Machine-learning estimates, not calculations

According to ML-predicted r²SCAN+rVV10, Ag2F(01-11)/RbSmSe2(10-14) (remark: this method failed a lab check: work of separation) has an ideal work of separation of 0.93 J/m².
At the ML-predicted r²SCAN+rVV10 level, Ti5Si3(10-10)/Ta6S(10-1) shows an ideal work of separation of 4.27 J/m².
At the ML-predicted r²SCAN+rVV10 level, P63/mmc Ti2GaN(10-10) on P63/mmc AuSn(10-11) shows an ideal work of separation of 1.68 J/m².
At the ML-predicted r²SCAN+rVV10 level, TiTe2(0001)/LaRu2(111) shows an ideal work of separation of 1.5 J/m².
According to ML-predicted r²SCAN+rVV10, Im-3m Fe(100) on Fm-3m Th(100) has an ideal work of separation of 3.55 J/m².
According to ML-predicted r²SCAN+rVV10, RuO2(101)/ScPt(110) has an ideal work of separation of 3.53 J/m².
According to ML-predicted r²SCAN+rVV10, Rh(001)/O-ended PtCoO2(01−11) (remark: this method has passed no lab check, and failed one on pairs that react) has an ideal work of separation of 2.83 J/m².
According to ML-predicted r²SCAN+rVV10, Pt2Si(112)/GeSe(100) (remark: this method failed a lab check: work of separation) has an ideal work of separation of 0.93 J/m².
At the ML-predicted r²SCAN+rVV10 level, MgCu2(100)/Cr3C2(001) shows an ideal work of separation of 3.09 J/m².
At the ML-predicted r²SCAN+rVV10 level, Be(0001)/Ba2ZnN2(101) (remark: this method failed a lab check: work of separation) shows an ideal work of separation of 0.82 J/m².
According to ML-predicted r²SCAN+rVV10, Pd(100)/ScVO4(101) (remark: this method failed a lab check: work of separation) has an ideal work of separation of 1.16 J/m².
According to ML-predicted r²SCAN+rVV10, ThSe(100)/Ni(111) has an ideal work of separation of 2.97 J/m².
At the ML-predicted r²SCAN+rVV10 level, RuAl(100)/Pd2Ge(10-10) shows an ideal work of separation of 4.32 J/m².
According to ML-predicted r²SCAN+rVV10, TiSb2(110)/SnO2(101) (remark: this method failed a lab check: work of separation) has an ideal work of separation of 3.06 J/m².
According to ML-predicted r²SCAN+rVV10, P-31m Ta2N(11-2-1) on P4/mmm FePd(101) has an ideal work of separation of 3.68 J/m².
At the ML-predicted r²SCAN+rVV10 level, TaO2(110)/Ni3N(11-21) shows an ideal work of separation of 2.13 J/m².
At the ML-predicted r²SCAN+rVV10 level, CoAl(100)/Pt2Si3(0001) shows an ideal work of separation of 5.07 J/m².
According to ML-predicted r²SCAN+rVV10, Th(110)/Ni3C(01-12) has an ideal work of separation of 3.76 J/m².
At the ML-predicted r²SCAN+rVV10 level, V2AlC(0001)/Ba3P2O8(0001) (remark: this method failed a lab check: work of separation) shows an ideal work of separation of 0.73 J/m².
According to ML-predicted r²SCAN+rVV10, Cu2O(110)/Cu2CdSiTe4(110) has an ideal work of separation of 1.22 J/m².
According to ML-predicted r²SCAN+rVV10, P4/mmm MnGa(001) on P-3m1 La2O2Se(0001) (remark: this method failed a lab check: work of separation) has an ideal work of separation of 1.43 J/m².
According to ML-predicted r²SCAN+rVV10, Nb4N5(100)/Mo(110) has an ideal work of separation of 3.21 J/m².
At the ML-predicted r²SCAN+rVV10 level, Fm-3m Cu(100) on Fm-3m HgF2(100) (remark: this method failed a lab check: work of separation) shows an ideal work of separation of 2.2 J/m².
According to ML-predicted r²SCAN+rVV10, PdAs2(110)/Hf2Te(100) has an ideal work of separation of 1.65 J/m².
According to ML-predicted r²SCAN+rVV10, Nb(110)/LuRh2(100) has an ideal work of separation of 4.2 J/m².
According to ML-predicted r²SCAN+rVV10, P63/mmc Pt2B(0001) on Pm-3m TiRu(110) has an ideal work of separation of 4.71 J/m².
According to ML-predicted r²SCAN+rVV10, ScAs(100)/ScSb(100) has an ideal work of separation of 0.63 J/m².
According to ML-predicted r²SCAN+rVV10, NbP(001)/SrTl(100) has an ideal work of separation of 2.59 J/m².
At the ML-predicted r²SCAN+rVV10 level, TaS2(0001)/GdNbO4(110) (remark: this method failed a lab check: work of separation) shows an ideal work of separation of 0.5 J/m².
At the ML-predicted r²SCAN+rVV10 level, Be(0001)/MoO3(100) (remark: this method failed a lab check: a work of adhesion's change between two substrates) shows an ideal work of separation of 2.58 J/m².
According to ML-predicted r²SCAN+rVV10, SrPd5(0001)/YPt2(111) has an ideal work of separation of 4.74 J/m².
According to ML-predicted r²SCAN+rVV10, Tm(10-10)/VIr3(111) has an ideal work of separation of 4.21 J/m².